Machine-learning estimates, not calculations

formula; theory; remark; work of separation [J/m²]
hcp Lu (0001)/orthorhombic Pt₂Ge₃ (100) interface; estimated r2SCAN+rVV10; -; 3.9
hexagonal Ti (0001)/hexagonal K₃Bi (0001) interface; estimated r2SCAN+rVV10; this method failed a lab check: work of separation; 1